A fitted model's guesses for possibly hypothetical materials (not simulated directly):

## hexagonal PaRb<sub>2</sub>Cs<sub>7</sub>Se<sub>4</sub>O<sub>15</sub> [P6<sub>3</sub>/mcm]
ML-hybrid DFT (HSE06) results
estimated SOC-corrected minimum direct gap: 4.73 eV

## monoclinic AuMg<sub>2</sub>Li<sub>3</sub>O<sub>6</sub> [C2/m]
ML-DFT (r2SCAN) results
estimated SOC-corrected minimum direct gap: 2.51 eV

## Sr3Te2Se [Immm]
ML-r2SCAN+rVV10 results
estimated SOC-corrected minimum direct gap: 2.30 eV

## triclinic CoUMg<sub>2</sub>Na<sub>2</sub>S<sub>7</sub> [P-1]
ML-DFT (r2SCAN) results
estimated SOC-corrected minimum direct gap: 0.82 eV

## orthorhombic MgAsBi [I2<sub>1</sub>2<sub>1</sub>2<sub>1</sub>]
ML-GW (G0W0 from r2SCAN) results
estimated SOC-corrected minimum direct gap: 0.77 eV

## tetragonal Al<sub>2</sub>ZnSrS<sub>5</sub> [I4/m]
ML-DFT (r2SCAN) results
estimated SOC-corrected minimum direct gap: 3.41 eV

## monoclinic B<sub>6</sub>H<sub>16</sub>Cl<sub>2</sub>N<sub>2</sub>Pt [C2/c]
ML-r2SCAN+rVV10 results
estimated SOC-corrected minimum direct gap: 3.05 eV

## rhombohedral Ag<sub>3</sub>Li<sub>2</sub>RbSb<sub>2</sub> [R-3m]
ML-hybrid DFT (HSE06) results
estimated SOC-corrected minimum direct gap: 0.71 eV

## rhombohedral CoAcF<sub>6</sub> [R-3m]
ML-hybrid DFT (HSE06) results
estimated SOC-corrected minimum direct gap: 4.65 eV

## monoclinic GaSr<sub>2</sub>GeAs [P2<sub>1</sub>/m]
ML-hybrid DFT (HSE06) results
estimated SOC-corrected minimum direct gap: 0.64 eV

## tetragonal AlZn<sub>2</sub>LiSe<sub>4</sub> [I-42m]
ML-hybrid DFT (HSE06) results
estimated SOC-corrected minimum direct gap: 2.97 eV

## Si(PO4)Cl [C2/m]
ML-hybrid DFT (HSE06) results
estimated SOC-corrected minimum direct gap: 7.07 eV

## Ca5Sb4 [Cmce]
ML-r2SCAN+rVV10 results
estimated SOC-corrected minimum direct gap: 0.47 eV

## orthorhombic Ta<sub>3</sub>YbO<sub>9</sub> [Pnma]
ML-hybrid DFT (HSE06) results
estimated SOC-corrected minimum direct gap: 3.78 eV

## cubic CdK<sub>6</sub>Br<sub>8</sub> [Fm-3m]
ML-r2SCAN+rVV10 results
estimated SOC-corrected minimum direct gap: 3.94 eV

## tetragonal ThSr<sub>2</sub>CO<sub>6</sub> [I4/m]
ML-hybrid DFT (HSE06) results
estimated SOC-corrected minimum direct gap: 5.85 eV

## Cs3Rb3Sc14S24 [Pbca]
ML-r2SCAN+rVV10 results
estimated SOC-corrected minimum direct gap: 1.92 eV

## orthorhombic barium metatantalate (BaTa<sub>2</sub>O<sub>6</sub>) [Pbam]
ML-GW (G0W0 from r2SCAN) results
estimated SOC-corrected minimum direct gap: 5.39 eV

## Ag12Sn2GeTe9 [R-3]
ML-r2SCAN+rVV10 results
estimated SOC-corrected minimum direct gap: 0.49 eV

## triclinic C<sub>4</sub>H<sub>9</sub>NaO<sub>7</sub> [P-1]
ML-hybrid DFT (HSE06) results
estimated SOC-corrected minimum direct gap: 5.42 eV

## orthorhombic AgRbBCl<sub>5</sub> [Imma]
ML-hybrid DFT (HSE06) results
estimated SOC-corrected minimum direct gap: 4.76 eV

## tetragonal In<sub>2</sub>TeSe<sub>4</sub> [I4/m]
ML-hybrid DFT (HSE06) results
estimated SOC-corrected minimum direct gap: 2.19 eV

## rhombohedral SnPtSr<sub>2</sub>O<sub>6</sub> [R-3m]
ML-DFT (r2SCAN) results
estimated SOC-corrected minimum direct gap: 1.56 eV

## orthorhombic ordered Rb<sub>0.5</sub>Li<sub>0.5</sub>Br [Cmcm]
ML-r2SCAN+rVV10 results
estimated SOC-corrected minimum direct gap: 4.84 eV